Approximate values from a learned model for materials that may not exist:

We ran ML-r2SCAN+rVV10 on the (201) face of Eu1 Ga4 O7 [C2/c] and found that its surface energy γ is 1.1 J/m2.

When Bi1 Ge1 H4 Ni2 Ta1 [Amm2] is calculated with ML-DFT-PBEsol, the predicted energy band gap is 0.0 eV.

When the (100) surface of CaCuZn [Imm2] is calculated with ML-DFT (r2SCAN), the r2SCAN E_ad(OH) is -2.1 eV.

When Bi5 O2 S5 [C2/m] is calculated with ML-DFT (r2SCAN) (remark: without LO-TO splitting), the highest Γ-point phonon frequency is 460 1/cm.

We ran ML-DFT (r2SCAN) on ZrTi2Ni5Os6 [Imm2] and found that its shear modulus is 117 GPa.

When the (010) surface of Zn4Cd2Te3S3 [Cmc21] is calculated with ML-r2SCAN+rVV10, the ionisation energy is 5.7 eV.

When Ru3Si/amorphous ZrO2, with 7 O/nm² at the interface is calculated with ML-DFT (r2SCAN) (remark: a learned potential made the glass; this method failed a lab check), the effective work function (EWF) is 5.1 eV.

When F_Te in Ag1 Cd1 Cu1 Si1 Te4 [I-4] is calculated with ML-DD-RSH-CAM (remark: further charges may be stable), the (0/1+) defect level above the top of the valence band is 1.3 eV.